Calculated results with some random noise added

{"compound": "HfO2", "system": "+2 state of the interstitial Mo atom, polar orthorhombic", "method": "approximate r2SCAN", "remark": "If the spin changes on the way, to 2 unpaired electrons, the barrier in r2SCAN could be as low as 2.79 eV; If the spin changes on the way, to 2 unpaired electrons, the barrier in HSE06 could be as low as 2.98 eV", "rate-limiting migration barrier (along [1 0 0]) [eV]": 2.75}